Surrogate-model predictions

Formula  Functional  Interfacial work of separation [J/m2]
NaCl-type InTe(100)/α-V$_3$S(110) junction  ML-estimated r2SCAN+rVV10  1.75
MAX-phase V$_2$GaC(10$\bar{1}$0)/cubic LiZn(100) junction  ML-estimated r2SCAN+rVV10  1.72